Compound	Method	Remark	Effective workfunction Φ_eff [eV]
a-ZrO2 with a crystalline InTiN2 metal gate	ML-DFT (r2SCAN)	a learned potential made the glass; this method failed a lab check	3.79